Estimated by a model fitted to DFT

We ran ML-estimated HSE06 on a complex of a phosphorus atom occupying a silicon site and a Sr_Hf substitution in zircon-type HfSiO4 (remark: shallow levels aren't counted) and found that its -1/-3 ionization level above the VBM is 6.25 eV.

When Sn on Si's site next to Y on Si's site in quartz (SiO2) (P3221) is calculated with ML-predicted HSE06 (remark: shallow levels aren't counted), the 0/-1 charge-state transition energy above the VBM is 2.28 eV.

We ran ML-estimated HSE06 on a single Sc atom replacing B and a vacancy left by a missing N atom side by side in cubic BN (remark: shallow levels aren't counted) and found that its transition level above valence band (+1/0) is 3.54 eV.

We ran ML-predicted HSE06 on C on Zn's site next to La on Zn's site in wurtzite ZnO (P63mc) (remark: shallow levels aren't counted) and found that its position of the +1/0 level above the VBM is 2.45 eV.

When B on the Sn sublattice with an interstitial Cu atom as its nearest neighbour in rutile SnO2 is calculated with surrogate HSE06 (remark: shallow levels aren't counted), the +1/0 level relative to the VBM is 2.16 eV.

When the first-neighbour pair formed by C at an interstitial site and an extra O atom between lattice sites in β-Si3N4 (P63/m) is calculated with estimated HSE06 (remark: shallow levels aren't counted), the ε(+1/0) above the valence band maximum is 1.17 eV.

We ran estimated HSE06 on C on Ce's site next to Fe on Ce's site in fluorite CeO2 (remark: shallow levels aren't counted) and found that its E(0/-1) − E_VBM is 1.7 eV.

We ran ML-estimated HSE06 on C on O's site next to interstitial Ni in Cu2O (Pn-3m) (remark: shallow levels aren't counted) and found that its E(+2/+1) − E_VBM is 0.03 eV.

We ran ML-estimated HSE06 on substitutional Re on the Mo site next to a single F interstitial in bulk 2H-MoS2 (remark: shallow levels aren't counted) and found that its (0/-1) level measured from the valence band maximum is 1.37 eV.

We ran surrogate HSE06 on the complex formed by a N substitutional and a vanadium interstitial in diamond cubic Si (remark: shallow levels aren't counted) and found that its donor level (+/0) above E_v is 0.54 eV.

When the As_Si-Se_O pair in sinoite (Si2N2O) is calculated with ML-HSE06 (remark: shallow levels aren't counted), the +1/-1 thermodynamic level (from VBM) is 3.61 eV.

We ran estimated HSE06 on a N_O substitution paired with tungsten substituting for zirconium in monoclinic ZrO2 (P21/c) (remark: shallow levels aren't counted) and found that its +4/+1 charge-state transition energy above the VBM is 1.24 eV.

When an As atom occupying an O site paired with Nb at a Hf site in monoclinic HfO2 is calculated with ML-predicted HSE06 (remark: shallow levels aren't counted), the +6/+4 charge-state transition energy above the VBM is 1.41 eV.

We ran estimated HSE06 on substitutional Na on the Zr site with the W-on-Hf substitution as its nearest neighbour in HfZrO4 (Pc) (an ordered alloy) (remark: shallow levels aren't counted) and found that its transition level above valence band (-2/-3) is 4.07 eV.

We ran surrogate HSE06 on a complex of F at an O site and a Li atom occupying an Al site in α-Al2O3 (R-3c) (remark: shallow levels aren't counted) and found that its thermodynamic +2/+1 level above the valence band is 0.31 eV.

When a nearest-neighbor pair of Se at a N site and Li at a Ga site in wurtzite GaN is calculated with surrogate HSE06 (remark: shallow levels aren't counted), the ε(+1/0) above the valence band maximum is 0.49 eV.

When the nearest-neighbour configuration of the N_O substitutional defect and one K atom in an interstitial position in periclase (MgO) is calculated with surrogate HSE06 (remark: shallow levels aren't counted), the energy of the +2/+1 transition above the valence band top is 0.66 eV.

When an interstitial C atom in the first coordination shell of the Al_Y substitutional defect in bixbyite Y2O3 is calculated with estimated HSE06 (remark: shallow levels aren't counted), the 0/-1 thermodynamic level (from VBM) is 3.87 eV.

We ran surrogate HSE06 on a single Zn atom replacing Al directly beside the Te-on-N substitution in wurtzite AlN (remark: shallow levels aren't counted) and found that its transition level above valence band (+1/0) is 1.46 eV.

When the V_O-K_i complex in rutile GeO2 is calculated with estimated HSE06 (remark: shallow levels aren't counted), the +3/+1 thermodynamic level (from VBM) is 2.07 eV.

We ran ML-predicted HSE06 on Li in place of one Sc atom paired with a Sc vacancy in cubic Sc2O3 (Ia-3) (remark: shallow levels aren't counted) and found that its (-2/-3) level measured from the valence band maximum is 2.29 eV.

When As occupying one Ga site next to the V_Ga defect in β-Ga2O3 (C2/m) is calculated with ML-HSE06 (remark: shallow levels aren't counted), the ε(+2/+1) above the valence band maximum is 0.72 eV.

We ran surrogate HSE06 on Si on La's site next to interstitial Fe in hexagonal La2O3 (remark: shallow levels aren't counted) and found that its -1/-3 level relative to the VBM is 5.11 eV.

When one Li atom in place of a host Zn atom paired with one Fe atom in place of a host Zn atom at nearest-neighbour distance in InGaZnO4 (P2/m) (an ordered alloy) is calculated with surrogate HSE06 (remark: shallow levels aren't counted), the transition level above valence band (+1/0) is 0.47 eV.

We ran ML-HSE06 on an As_i interstitial beside Ti substituting for In in In0.5Ga0.5As, with In and Ga in alternate (001) planes (the real alloy is mostly random) (remark: shallow levels aren't counted) and found that its transition level for +2/+1 relative to the VBM is 0.42 eV.

We ran ML-HSE06 on interstitial H next to interstitial N in rhombohedral LaAlO3 (remark: shallow levels aren't counted) and found that its thermodynamic +3/+2 level above the valence band is 1.05 eV.

When P on In's site next to interstitial Li in zinc-blende InP (F-43m) is calculated with ML-estimated HSE06 (remark: shallow levels aren't counted), the energy of the +3/+1 transition above the valence band top is 0.48 eV.

We ran estimated HSE06 on the Se_As-Ti_Ga complex in zinc-blende GaAs (remark: shallow levels aren't counted) and found that its +2/+1 ionization level above the VBM is 0.15 eV.

When La on Zn's site next to a vacancy of S in zinc-blende ZnS (F-43m) is calculated with estimated HSE06 (remark: shallow levels aren't counted), the ε(0/-1) referenced to the valence band edge is 2.57 eV.

We ran ML-estimated HSE06 on the F_O-Hf_Be pair in wurtzite BeO (remark: shallow levels aren't counted) and found that its +3/+1 level, VBM-referenced is 5.16 eV.

When the Cl_O-Co_i complex in anatase TiO2 (I41/amd) is calculated with estimated HSE06 (remark: shallow levels aren't counted), the +3/+2 charge-state transition energy above the VBM is 2.61 eV.

When a complex of beryllium on the indium site and a silicon atom occupying an oxygen site in bixbyite In2O3 is calculated with ML-HSE06 (remark: shallow levels aren't counted), the (+3/+1) level measured from the valence band maximum is 2.33 eV.